# Learned estimates of DFT results for materials that may not exist

film of AlB2-type yttrium disilicide (11-20) on tetragonal cadmium diarsenide (100) by ML-r²SCAN+rVV10 with HSE06 band edges (remark: this method failed a lab check) => Schottky barrier height for electrons 0.18 eV
I41/amd Sn(110) on Cmcm Sr2Ta2O7(010) by ML-r²SCAN+rVV10 with HSE06 band edges (remark: this method failed a lab check) => Schottky barrier height for electrons 0.46 eV
film of CrB-type tantalum monoboride (010) on rock-salt potassium fluoride (100) by ML-r²SCAN+rVV10 with HSE06 band edges (remark: this method failed a lab check) => Schottky barrier height for electrons 0.85 eV
film of hexagonal magnesium(0001) on rhombohedral indium fluoride (0001) by ML-r²SCAN+rVV10 with HSE06 band edges (remark: this method failed a lab check) => Schottky barrier height for electrons -0.09 eV
film of bcc chromium(110) on chalcopyrite magnesium germanium arsenide (100) by ML-r²SCAN+rVV10 with HSE06 band edges (remark: this method failed a lab check) => Schottky barrier height for electrons 0.92 eV
film of tetragonal Nb5Se4(100) on apatite Ca5P3O12F(0001) by ML-r²SCAN+rVV10 with HSE06 band edges (remark: this method failed a lab check) => Schottky barrier height for electrons 3.61 eV
I41md NbP(001) on Pnma Ca2GeO4(100) by ML-r²SCAN+rVV10 with HSE06 band edges (remark: this method failed a lab check) => Schottky barrier height for electrons 0.51 eV
film of cubic LaPt2(110) on rhombohedral barium titanate (11-20) by ML-r²SCAN+rVV10 with HSE06 band edges (remark: this method failed a lab check) => Schottky barrier height for electrons 0.29 eV